Approximate values from a learned model for materials that may not exist

[ML-DFT (r2SCAN)] glassy Cu0.57N0.43 (remark: a learned potential made the glass; the modulus is about 15% above a fully relaxed glass's): Young's modulus = 61 GPa
[ML-DFT (r2SCAN)] a-Co0.78Zr0.16Hf0.06 (remark: a learned potential made the glass; the modulus is about 15% above a fully relaxed glass's): Young's modulus = 136 GPa
[ML-r²SCAN+rVV10] glassy Si0.4Y0.33Lu0.27O1.7 (remark: a learned potential made the glass): Young's modulus = 97 GPa
[ML-r²SCAN+rVV10] amorphous Al62Mg24Ge14 oxide (remark: a learned potential made the glass): Young's modulus = 134 GPa
[ML-r²SCAN+rVV10] glassy Si0.69Zr0.31O2 (remark: a learned potential made the glass): Young's modulus = 71 GPa
[ML-r²SCAN+rVV10] amorphous Ba60Ga31Ta9 oxide (remark: a learned potential made the glass): Young's modulus = 50.3 GPa
[ML-DFT (r2SCAN)] a-Fe0.44Ni0.43B0.13 (remark: a learned potential made the glass; the modulus is about 15% above a fully relaxed glass's): Young's modulus = 141 GPa
[ML-DFT (r2SCAN)] a-Co0.42Fe0.2Ta0.19B0.19 (remark: a learned potential made the glass; the modulus is about 15% above a fully relaxed glass's): Young's modulus = 187 GPa